At the ML-DFT-r2SCAN level, V₃ZrB₄ [P6₃/m, no. 176] shows a daylight through a 10 nm film of 21.6 %. At the ML-DFT-r2SCAN level, CuAg2Au [P4/nmm] shows a daylight through a 10 nm film of 56.0 %. According to ML-DFT-r2SCAN, Cr₃Sb₂As₂Pb [R3̄m, no. 166] has a daylight through a 10 nm film of 22.5 %. At the ML-r²SCAN+rVV10 level, CrSrN [P4/nmm, no. 129] shows a daylight through a 10 nm film of 55.0 %. According to ML-DFT-r2SCAN, KZr₆As₂ [P6̄2m, no. 189] has a daylight through a 10 nm film of 24.7 %. According to ML-DFT-r2SCAN, Al₅AuPtLa [Imm2, no. 44] has a daylight through a 10 nm film of 16.4 %. According to ML-DFT-r2SCAN, Al₃Pt₂Ir [P4/mmm, no. 123] has a daylight through a 10 nm film of 42.2 %. At the ML-DFT-r2SCAN level, PbRh₂Pd₂MoSm [Fd3̄m, no. 227] shows a daylight through a 10 nm film of 17.6 %. At the ML-DFT-r2SCAN level, Zn₄RhBa₂ [I4/mmm, no. 139] shows a daylight through a 10 nm film of 42.7 %. At the ML-DFT-r2SCAN level, Fe₂Al₂TaBaGe₂ [I222, no. 23] shows a daylight through a 10 nm film of 27.5 %. At the ML-DFT-r2SCAN level, CuRh₂Ca₅ [I4/mcm, no. 140] shows a daylight through a 10 nm film of 32.7 %. At the ML-DFT-r2SCAN level, CoRh3Ga2 [P4/mmm] shows a daylight through a 10 nm film of 20.4 %. According to ML-DFT-r2SCAN, Ni₁₂DyB₆ [R3̄m, no. 166] has a daylight through a 10 nm film of 29.0 %. At the ML-DFT-r2SCAN level, Ti₂Sc₃Zr₂Hf₃Ge₈ [Cm, no. 8] shows a daylight through a 10 nm film of 25.2 %. At the ML-DFT-r2SCAN level, NdSiCu₄ [F4̄3m, no. 216] shows a daylight through a 10 nm film of 18.5 %. According to ML-DFT-r2SCAN, Cu₂Sb₂N₃H₂Cl₂ [P2₁/m, no. 11] has a daylight through a 10 nm film of 79.9 %. According to ML-DFT-r2SCAN, Hg₂Sn₁₅GaHf₅Lu₆ [Aea2, no. 41] has a daylight through a 10 nm film of 18.8 %. At the ML-DFT-r2SCAN level, Ti3Zn3Fe6Ag27Mo [P-62m] shows a daylight through a 10 nm film of 25.3 %. At the ML-DFT-r2SCAN level, Pd₉NbSi₂ [P4/mmm, no. 123] shows a daylight through a 10 nm film of 13.0 %. At the ML-DFT-r2SCAN level, SrWNiP2 [P3m1] shows a daylight through a 10 nm film of 30.4 %. According to ML-DFT-r2SCAN, PtRh₄V [F4̄3m, no. 216] has a daylight through a 10 nm film of 8.9 %. According to ML-DFT-r2SCAN, Al₅CoY₃ [P6̄2m, no. 189] has a daylight through a 10 nm film of 22.5 %. According to ML-DFT-r2SCAN, La8Sn2Si [C2/m] has a daylight through a 10 nm film of 23.8 %. At the ML-DFT-r2SCAN level, RhPd₅AgGa₃Sr₁₀ [Cmmm, no. 65] shows a daylight through a 10 nm film of 42.3 %.